{"compound": "Fr3AlSe3", "space_group": "P21/c", "system": "at 300 K", "method": "ML-r²SCAN+rVV10", "monoisotopic lattice thermal conductivity [W m-1 K-1]": 0.270}
{"compound": "monoclinic PdSmCsO3", "space_group": "C2/m, #12", "system": "300 K", "method": "ML-r²SCAN", "monoisotopic lattice thermal conductivity [W m-1 K-1]": 3.3}
{"compound": "monoclinic C14H8O2", "space_group": "P2_1/c, #14", "system": "temperature: 300", "method": "ML-r²SCAN+rVV10", "average lattice thermal conductivity κL at 300 K without isotope scattering (Boltzmann transport equation, r2SCAN) [W m-1 K-1]": 2.26}
{"compound": "orthorhombic BiNaK2O3", "space_group": "Pnma, #62", "method": "ML-r²SCAN", "average lattice thermal conductivity κL at 300 K without isotope scattering (Boltzmann transport equation, r2SCAN) [W m-1 K-1]": 1.33}
{"compound": "trigonal Hg3AsCl3", "space_group": "P-3m1, #164", "system": "300 K", "method": "ML-r²SCAN+rVV10", "monoisotopic lattice thermal conductivity [W m-1 K-1]": 0.60}
{"compound": "MgSnAs2", "space_group": "I-42d", "system": "temperature: 300", "method": "ML-r²SCAN+rVV10", "average lattice thermal conductivity κL at 300 K without isotope scattering (Boltzmann transport equation, r2SCAN) [W m-1 K-1]": 13.8}
{"compound": "monoclinic CuYTe2", "space_group": "P2/m, #10", "system": "300 K", "method": "ML-r²SCAN+rVV10", "monoisotopic lattice thermal conductivity [W m-1 K-1]": 2.55}
{"compound": "triclinic Li2AlSi3O9H", "space_group": "P-1, #2", "system": "300 K", "method": "ML-r²SCAN", "monoisotopic lattice thermal conductivity [W m-1 K-1]": 3.4}
{"compound": "rhombohedral WCuF6", "space_group": "R-3, #148", "system": "300 K", "method": "ML-r²SCAN+U", "monoisotopic lattice thermal conductivity [W m-1 K-1]": 2.10}
{"compound": "monoclinic Al4MnO7", "space_group": "C2/c, #15", "method": "ML-r²SCAN", "average lattice thermal conductivity κL at 300 K without isotope scattering (Boltzmann transport equation, r2SCAN) [W m-1 K-1]": 9.1}
{"compound": "tetragonal AuFeGa2Ca4O10", "space_group": "P4_1, #76", "system": "300 K", "method": "ML-r²SCAN", "monoisotopic lattice thermal conductivity [W m-1 K-1]": 3.11}
{"compound": "monoclinic GaSr9B2P9", "space_group": "Cc, #9", "method": "ML-r²SCAN+rVV10", "average lattice thermal conductivity κL at 300 K without isotope scattering (Boltzmann transport equation, r2SCAN) [W m-1 K-1]": 1.37}
{"compound": "Zn4OF6", "space_group": "P42/nmc", "method": "ML-r²SCAN", "average lattice thermal conductivity κL at 300 K without isotope scattering (Boltzmann transport equation, r2SCAN) [W m-1 K-1]": 4.6}
{"compound": "orthorhombic HgNaNO4", "space_group": "Cmcm, #63", "system": "300 K", "method": "ML-r²SCAN", "monoisotopic lattice thermal conductivity [W m-1 K-1]": 1.50}
{"compound": "monoclinic NbTm2Ge2SbO11", "space_group": "Cc, #9", "system": "300 K", "method": "ML-r²SCAN", "monoisotopic lattice thermal conductivity [W m-1 K-1]": 2.38}
{"compound": "orthorhombic WRb2S4", "space_group": "Pnma, #62", "method": "ML-r²SCAN+rVV10", "average lattice thermal conductivity κL at 300 K without isotope scattering (Boltzmann transport equation, r2SCAN) [W m-1 K-1]": 0.45}
{"compound": "HfW2O6", "space_group": "R-3m", "system": "at 300 K", "method": "ML-r²SCAN", "monoisotopic lattice thermal conductivity [W m-1 K-1]": 20.9}
{"compound": "cubic K3P6N11", "space_group": "P4_132, #213", "system": "300 K", "method": "ML-r²SCAN", "monoisotopic lattice thermal conductivity [W m-1 K-1]": 2.44}
{"compound": "NaLiSn6O13", "space_group": "C2/m", "system": "at 300 K", "method": "ML-r²SCAN", "monoisotopic lattice thermal conductivity [W m-1 K-1]": 4.1}
{"compound": "orthorhombic SnMnF4", "space_group": "Cmc2_1, #36", "system": "300 K", "method": "ML-r²SCAN+U", "monoisotopic lattice thermal conductivity [W m-1 K-1]": 1.17}
{"compound": "monoclinic CdCu2GeTe3S", "space_group": "Cm, #8", "system": "300 K", "method": "ML-r²SCAN+rVV10", "monoisotopic lattice thermal conductivity [W m-1 K-1]": 3.9}
{"compound": "tetragonal SnCa3Se4", "space_group": "P4/mmm, #123", "system": "300 K", "method": "ML-r²SCAN+rVV10", "monoisotopic lattice thermal conductivity [W m-1 K-1]": 4.0}
{"compound": "orthorhombic ordered LiBaSb0.5As0.5", "space_group": "Fmm2, #42", "method": "ML-r²SCAN+rVV10", "average lattice thermal conductivity κL at 300 K without isotope scattering (Boltzmann transport equation, r2SCAN) [W m-1 K-1]": 1.91}
{"compound": "orthorhombic Al2Ba2Te5", "space_group": "Cmc2_1, #36", "system": "300 K", "method": "ML-r²SCAN", "monoisotopic lattice thermal conductivity [W m-1 K-1]": 0.70}
{"compound": "Ba2SnAs2", "space_group": "P21/c", "method": "ML-r²SCAN", "average lattice thermal conductivity κL at 300 K without isotope scattering (Boltzmann transport equation, r2SCAN) [W m-1 K-1]": 1.42}
{"compound": "KNbF3", "space_group": "Pm-3m", "system": "at 300 K", "method": "ML-r²SCAN+U", "monoisotopic lattice thermal conductivity [W m-1 K-1]": 2.17}
{"compound": "Ca2OS", "space_group": "I-42d", "system": "at 300 K", "method": "ML-r²SCAN", "monoisotopic lattice thermal conductivity [W m-1 K-1]": 7.1}
{"compound": "monoclinic Fe4Ti5Ba2O17", "space_group": "C2/m, #12", "system": "300 K", "method": "ML-r²SCAN+U", "monoisotopic lattice thermal conductivity [W m-1 K-1]": 3.7}
{"compound": "monoclinic NiCuLi2O4", "space_group": "P2_1, #4", "system": "300 K", "method": "ML-r²SCAN+U", "monoisotopic lattice thermal conductivity [W m-1 K-1]": 13.3}
{"compound": "Tl4O2(CO2)", "space_group": "P-3m1", "system": "at 300 K", "method": "ML-r²SCAN", "monoisotopic lattice thermal conductivity [W m-1 K-1]": 0.75}
{"compound": "hexagonal MgBe4C2HF", "space_group": "P6_3mc, #186", "system": "300 K", "method": "ML-r²SCAN", "monoisotopic lattice thermal conductivity [W m-1 K-1]": 20.2}
{"compound": "monoclinic Al2MgBaO5", "space_group": "P2_1/c, #14", "system": "300 K", "method": "ML-r²SCAN+U", "monoisotopic lattice thermal conductivity [W m-1 K-1]": 2.84}